These calculated values have been blurred a little, so none is exact

| compound | symmetry | system | method | result |
|---|---|---|---|---|
| 4H-SiC | P63mc | B on C's site next to vanadium (V, which isn't a vacancy) on Si's site | approximate HSE06 hybrid DFT | association energy (isolated defects minus complex) for B(C) (q = -1) + vanadium(Si) (q = 0) -> (B(C)-vanadium(Si)) (q = -1) -0.29 eV |
| baddeleyite-type HfO2 | - | Al on Hf's site next to Sc on Hf's site | approximate HSE06 | binding energy (attraction positive) for Al_Hf(-1) + Sc_Hf(-1) → Al_Hf–Sc_Hf(-2) -0.19 eV |
| α-Al2O3 | - | complex of interstitial O and substitutional Si on the Al site at nearest-neighbour separation | approximate HSE06 | energy released by the reaction Si_Al(+1) + O_i(+1) → Si_Al–O_i(+2) -0.59 eV |
| diamond cubic Si | Fd-3m | nearest-neighbor pair of a Cu atom at an interstitial site and Ge substituting for Si | approximate HSE06 | pair binding energy (Ge_Si(0) + Cu_i(0) → Ge_Si–Cu_i(0)) -0.41 eV |
| wurtzite GaN | - | substitutional Be on the Ga site directly beside the F-on-N substitution | approximate HSE06 | E_B (neutral) 3.9 eV |
| Hf0.5Zr0.5O2 in hafnia's polar orthorhombic form, with Hf and Zr in alternate (001) planes | - | Si on the Hf site paired with a W_Hf substitution | approximate HSE06 | binding energy evaluated at the host's own trapped hole's level 0.36 eV |